Estimates for ideal, clean interfaces

{"formula": "Fm-3m Ca(100) on R-3m NaN3(01-12)", "xc": "estimated r²SCAN+rVV10", "remark": "this method failed a lab check: work of separation", "work of separation W_sep [J/m^2]": 0.55}
{"formula": "Pm-3m CoGa(110) on P212121 BaGeO3(001)", "xc": "estimated r²SCAN+rVV10", "remark": "this method failed a lab check: work of separation", "work of separation W_sep [J/m^2]": 0.57}
{"formula": "t-HfO2(001)/tetragonal Sr4As2O(001) interface", "xc": "estimated r²SCAN+rVV10", "work of separation W_sep [J/m^2]": 1.2}
{"formula": "Pd(111) deposited on N-terminated Ta2N(0001)", "xc": "estimated r²SCAN+rVV10", "remark": "this method has passed no lab check, and failed one on pairs that react", "work of separation W_sep [J/m^2]": 2.51}